{"compound": "SrGa2Te2Se2", "space_group": "Cccm", "system": "T = 300 K", "method": "ML-r²SCAN+rVV10", "lattice thermal diffusivity αL [mm²/s]": 1.2}
{"compound": "HgMgTe2", "space_group": "P-1", "system": "at 300 K", "method": "ML-r²SCAN+rVV10", "lattice thermal diffusivity αL [mm²/s]": 0.5}
{"compound": "BaInReO6", "space_group": "P-6c2", "system": "T = 300 K", "method": "ML-r2SCAN", "lattice thermal diffusivity αL [mm²/s]": 1.2}
{"compound": "GaBr3", "space_group": "C2/m", "system": "at 300 K", "method": "ML-r²SCAN+rVV10", "lattice thermal diffusivity αL [mm²/s]": 0.6}
{"compound": "C9H11O3N", "space_group": "P1", "system": "T = 300 K", "method": "ML-r2SCAN", "lattice thermal diffusivity αL [mm²/s]": 1.0}
{"compound": "KNa2In3W6O24", "space_group": "C2/c", "system": "T = 300 K", "method": "ML-r2SCAN", "lattice thermal diffusivity αL [mm²/s]": 0.6}
{"compound": "RbTaOBr4", "space_group": "C2", "system": "T = 300 K", "method": "ML-r²SCAN+rVV10", "lattice thermal diffusivity αL [mm²/s]": 0.9}
{"compound": "Ag2PbN6", "space_group": "C2", "system": "T = 300 K", "method": "ML-r2SCAN", "lattice thermal diffusivity αL [mm²/s]": 0.6}
{"compound": "GdNbO4", "space_group": "C2/c", "system": "at 300 K", "method": "ML-r2SCAN", "lattice thermal diffusivity αL [mm²/s]": 1.8}
{"compound": "AgCo2O4", "space_group": "Pmmn", "system": "at 300 K", "method": "ML-r²SCAN+U", "lattice thermal diffusivity αL [mm²/s]": 7}
{"compound": "La2SeO2", "space_group": "Immm", "system": "at 300 K", "method": "ML-r²SCAN+rVV10", "lattice thermal diffusivity αL [mm²/s]": 4}
{"compound": "ErMgTiGeRu3O14", "space_group": "P-1", "system": "at 300 K", "method": "ML-r2SCAN", "lattice thermal diffusivity αL [mm²/s]": 1.5}